formula; symmetry; system; method; remark; result
Fr2RbMgH5; Immm, No. 71; -; ML-DFT-r2SCAN; -; formation energy per atom -0.28 eV per atom
Ho(IO3)3; P21/c, No. 14; (11-2) slab, from the bulk band edges; ML-DFT-HSE06; 4f levels left out; ionisation energy 7.96 eV
MoCo7Ga3Al3; R3, No. 146; -; ML-DFT-r2SCAN; -; modulus of rigidity (G) 101 GPa
a-In22Ge19Se59; -; -; ML-DFT-r2SCAN; a learned potential made the glass; ε(0) 16.3
Cr(110)/Sb2Te3 monolayer junction; -; -; ML-r2SCAN+rVV10; -; unrelaxed work of separation W_sep 3.34 J/m^2
Y6Pa2Zn3Ga9Pt16; P63mc, No. 186; (10-12) slab; ML-DFT-r2SCAN; -; workfunction 3.83 eV
Pb8In15GaO40; Cm, No. 8; -; ML-DFT-r2SCAN; -; bulk modulus K 144 GPa
SrBiRhO6; P-31c, No. 163; (0001) slab; ML-DFT-r2SCAN; -; workfunction 4.45 eV
ScGaWO6; P-1, No. 2; -; ML-DFT-HSE06; -; high-frequency dielectric constant 4.52
a-Zr79H21 (mass density 2.099 g cm⁻³); -; -; ML-DFT-r2SCAN; a learned potential made the glass; ε(0) 16.5
Y2Se3; Fddd; Rh on Se's site, in the growth that favours it most; ML-r2SCAN+rVV10 with HSE06 band edges; further charges may be stable; midgap formation energy 2.42 eV
Sc(0001)/Sb2Te3 monolayer junction; -; -; ML-r2SCAN+rVV10 with HSE06 band edges; this method failed a lab check; ΦBn -0.18 eV
BeTiN2; Pna21, No. 33; (100) slab, from the bulk band edges; ML-DFT-HSE06; -; ionisation energy 5.29 eV
TaO2(110) (P42/mnm)/ZnGa2Se4(100) (I-4) interface; -; -; ML-r2SCAN+rVV10 with HSE06 band edges; this method failed a lab check; ΦBn 0.81 eV
a-La0.75Mg0.25O0.59N0.523; -; -; ML-r2SCAN+rVV10; a learned potential made the glass; Young's modulus 72 GPa
Bi4As2Se3; P-3m1; interstitial H; an ML model of the study of a defect (r2SCAN+rVV10, against HSE06's band edges); further charges may be stable; mid-gap defect formation energy in the most favourable chemical-potential limit 0.91 eV
Nb5B3; I4/mcm, No. 140; (001) slab; ML-RPBE; -; nitrogen adsorption energy calculated with the RPBE functional -2.69 eV
Co2MnAl(100) (Fm-3m) grown on HfW2(111) (Fd-3m), coincidence cell 3; -; -; ML-r2SCAN+rVV10; this method failed a lab check; ideal work of separation 6.03 J/m^2
AlAs/Hg0.5Zn0.5S0.6875Se0.3125 heterojunction on AlAs0.9375P0.0625(001); -; -; ML-HSE06 + spin-orbit coupling; this method failed a lab check; valence-band edge of AlAs above that of Hg0.5Zn0.5S0.6875Se0.3125 0.33 eV
a-Si0.72B0.28O0.606N0.836; -; -; ML-r2SCAN+rVV10; a learned potential made the glass; volumetric mass density 2.56 g/cm3
Li8CoN3; C2/m, No. 12; (100) slab; ML-DFT-r2SCAN; -; ionisation energy 2.24 eV
Cs3MgInSn3; P212121, No. 19; -; ML-DFT-r2SCAN; -; estimated electronic band gap 1.17 eV
C10H16N2S4; P-1, No. 2; (001) slab; ML-r2SCAN+rVV10; -; ionisation energy 5.04 eV
a-(SiO2)0.872(Ta2O5)0.064(MgO)0.064; -; -; ML-DFT-HSE06; a learned potential made the glass; estimated band gap (tail states included) 5.16 eV